Task: estimate the ML-r2SCAN+rVV10 result for C5S4 (R3c).
Answer: bulk modulus 10.6 GPa

Q: What does ML-HSE06 with spin–orbit coupling give for the interface of MgTe with Zn₀.₅Cd₀.₃₁₂₅Mg₀.₁₈₇₅Te, coherently strained to (110)-oriented CdTe (remark: this method failed a lab check)?
A: The electron barrier from the first layer into the second is -0.74 eV.